{"formula": "RhSi (110)–Ni (111) interface", "xc": "ML-r²SCAN+rVV10", "remark": "this method failed a lab check", "interfacial work of separation [J/m^2]": 3.71}
{"formula": "WC-ended W2C (110)–Ir (001) interface", "xc": "ML-r²SCAN+rVV10", "remark": "this method failed a lab check", "interfacial work of separation [J/m^2]": 5.40}
{"formula": "B-ended ZrB2 (0001)–Ba (110) interface", "xc": "ML-r²SCAN+rVV10", "remark": "this method failed a lab check", "interfacial work of separation [J/m^2]": 3.28}
{"formula": "Li-ended LiAlO2 (101)–Mo (110) interface", "xc": "ML-r²SCAN+rVV10", "remark": "this method failed a lab check", "interfacial work of separation [J/m^2]": 1.05}
{"formula": "quartz-type SiO2 (0001)–Pb (001) interface", "xc": "ML-r²SCAN+rVV10", "remark": "this method failed a lab check", "interfacial work of separation [J/m^2]": 0.21}
{"formula": "HfC (001)–CuPd (110) interface", "xc": "ML-r²SCAN+rVV10", "remark": "this method failed a lab check", "interfacial work of separation [J/m^2]": 2.85}
{"formula": "Ag(111) on LiYF4(101) (scheelite structure)", "xc": "ML-r²SCAN+rVV10", "remark": "this method failed a lab check", "interfacial work of separation [J/m^2]": 0.38}
{"formula": "CaZrO3 (001)–Re (0001) interface", "xc": "ML-r²SCAN+rVV10", "remark": "this method failed a lab check", "interfacial work of separation [J/m^2]": 1.69}
{"formula": "CaCO3 (10−14)–Na (110) interface", "xc": "ML-r²SCAN+rVV10", "remark": "this method failed a lab check", "interfacial work of separation [J/m^2]": 0.33}
{"formula": "Be(0001) on Ta3N5(011) (pseudobrookite structure)", "xc": "ML-r²SCAN+rVV10", "remark": "this method failed a lab check", "interfacial work of separation [J/m^2]": 1.49}
{"formula": "Pt3Sn(111) on Ta3N5(011) (pseudobrookite structure)", "xc": "ML-r²SCAN+rVV10", "remark": "this method failed a lab check", "interfacial work of separation [J/m^2]": 1.48}
{"formula": "RuAl(110) on TaN(110) (rock salt structure)", "xc": "ML-r²SCAN+rVV10", "remark": "this method failed a lab check", "interfacial work of separation [J/m^2]": 4.15}
{"formula": "Al3Sc(111) on HfN(110) (rock salt structure)", "xc": "ML-r²SCAN+rVV10", "remark": "this method failed a lab check", "interfacial work of separation [J/m^2]": 2.96}
{"formula": "C-ended Ti3AlC (111)–Pt3Sn (111) interface", "xc": "ML-r²SCAN+rVV10", "remark": "this method failed a lab check", "interfacial work of separation [J/m^2]": 3.97}
{"formula": "AgMg(110) on N-ended TaN(0001) (tungsten carbide structure)", "xc": "ML-r²SCAN+rVV10", "remark": "this method failed a lab check", "interfacial work of separation [J/m^2]": 3.12}
{"formula": "In(101) on ZnTiO3(10−14) (ilmenite structure)", "xc": "ML-r²SCAN+rVV10", "remark": "this method failed a lab check", "interfacial work of separation [J/m^2]": 0.58}
{"formula": "CaF2 (111)–Fe (110) interface", "xc": "ML-r²SCAN+rVV10", "remark": "this method failed a lab check", "interfacial work of separation [J/m^2]": 0.55}
{"formula": "NbO (110)–RuAl (110) interface", "xc": "ML-r²SCAN+rVV10", "remark": "this method failed a lab check", "interfacial work of separation [J/m^2]": 3.35}
{"formula": "β-silicon nitride-type Si3N4 (10−10)–Ce (111) interface", "xc": "ML-r²SCAN+rVV10", "remark": "this method failed a lab check", "interfacial work of separation [J/m^2]": 3.34}
{"formula": "TiSi (210)–Sc (0001) interface", "xc": "ML-r²SCAN+rVV10", "remark": "this method failed a lab check", "interfacial work of separation [J/m^2]": 3.06}
{"formula": "Ni2Si (101)–Nb (110) interface", "xc": "ML-r²SCAN+rVV10", "remark": "this method failed a lab check", "interfacial work of separation [J/m^2]": 4.50}
{"formula": "Al(111) on YAlO3(100) (orthorhombic perovskite structure)", "xc": "ML-r²SCAN+rVV10", "remark": "this method failed a lab check", "interfacial work of separation [J/m^2]": 1.23}
{"formula": "Pt(001) on NiSi(011) (MnP structure)", "xc": "ML-r²SCAN+rVV10", "remark": "this method failed a lab check", "interfacial work of separation [J/m^2]": 4.50}
{"formula": "Sr-ended SrZrO3 (101)–Ca (111) interface", "xc": "ML-r²SCAN+rVV10", "remark": "this method failed a lab check", "interfacial work of separation [J/m^2]": 0.98}
{"formula": "Ta2Si (112)–Ni (001) interface", "xc": "ML-r²SCAN+rVV10", "remark": "this method failed a lab check", "interfacial work of separation [J/m^2]": 4.79}
{"formula": "BaWO4 (101)–Rh (001) interface", "xc": "ML-r²SCAN+rVV10", "remark": "this method failed a lab check", "interfacial work of separation [J/m^2]": 0.78}
{"formula": "B-ended W2B (001)–Rh (111) interface", "xc": "ML-r²SCAN+rVV10", "remark": "this method failed a lab check", "interfacial work of separation [J/m^2]": 5.01}
{"formula": "LaAlO3 (11−20)–Ta (110) interface", "xc": "ML-r²SCAN+rVV10", "remark": "this method failed a lab check", "interfacial work of separation [J/m^2]": 2.10}
{"formula": "Y2O3 (110)–Pt (001) interface", "xc": "ML-r²SCAN+rVV10", "remark": "this method failed a lab check", "interfacial work of separation [J/m^2]": 1.76}
{"formula": "Ni2Si (101)–TiAl (101) interface", "xc": "ML-r²SCAN+rVV10", "remark": "this method failed a lab check", "interfacial work of separation [J/m^2]": 3.95}
{"formula": "Na(110) on MgAl2O4(001) (spinel structure)", "xc": "ML-r²SCAN+rVV10", "remark": "this method failed a lab check", "interfacial work of separation [J/m^2]": 0.39}
{"formula": "ReB2 (11−20)–Mo (110) interface", "xc": "ML-r²SCAN+rVV10", "remark": "this method failed a lab check", "interfacial work of separation [J/m^2]": 5.67}